Estimated by a model fitted to DFT

* 4H-SiC, defect pair of interstitial O and Ti at the C position (Oᵢ–Ti_C): ML-predicted HSE (remark: shallow levels aren't counted) E(+/0) - E_VBM 1.26 eV
* beta-Si₃N₄ (P6₃/m, #176), defect pair of interstitial H and Zr at the Si position (Hᵢ–Zr_Si): ML-estimated HSE association energy for Zr_Si[0] + Hᵢ[+] -> (Zr_Si–Hᵢ)[+] (isolated defects minus complex) 0.31 eV
* quartz (SiO₂) (P3₂21, #154), defect pair of interstitial K and Br at the O position (Kᵢ–Br_O): ML-predicted HSE association energy for Fermi level at the conduction band minimum (isolated defects minus complex) 0.12 eV
* monoclinic HfO2 (P21/c), Nb on Hf's site next to Zr on Hf's site: surrogate HSE (remark: shallow levels aren't counted) E(+/0) - E_VBM 3.75 eV
* cubic GaAs, defect pair of In at the Ga position and F at the As position (InGa–FAs): ML-HSE association energy for Fermi level at the valence band maximum (isolated defects minus complex) 0.32 eV
* rhombohedral AlLaO₃ (R3̄c, #167), defect pair of interstitial F and Re at the Al position (Fᵢ–Re_Al): ML-HSE association energy for Fermi level in the middle of the gap (isolated defects minus complex) 0.68 eV
* cubic BN (F4̄3m, #216), defect pair of Ga at the N position and Be at the B position (GaN–BeB): ML-HSE association energy for Be_B[-] + Ga_N[-] -> (Be_B–Ga_N)[2-] (isolated defects minus complex) -1.11 eV
* cubic In₂O₃, defect pair of interstitial Li and S at the O position (Liᵢ–S_O): estimated HSE association energy for S_O[4+] + Liᵢ[+] -> (S_O–Liᵢ)[5+] (isolated defects minus complex) -1.05 eV